Output of a DFT surrogate (not simulated directly)

At the ML-DD-RSH-CAM level, a native phosphorus interstitial in Rb$_2$Nb$_2$P$_2$S$_{11}$ (space group P2$_1$/m) (remark: further charges may be stable) shows a trap level E$_t$ − E$_v$ (+1/0) of 1.62 eV.